CdMg2Te2Se (I4/mmm, #139) by ML-LDA → shear modulus 22.6 GPa
ScHf10N8 (P63/mmc, #194) by ML-r2SCAN → shear modulus 134 GPa
NiZr2C (Cmcm, #63) by ML-r2SCAN → shear modulus 74 GPa
In3ClF2 (P21/m, #11) by ML-r2SCAN+rVV10 → shear modulus 9.0 GPa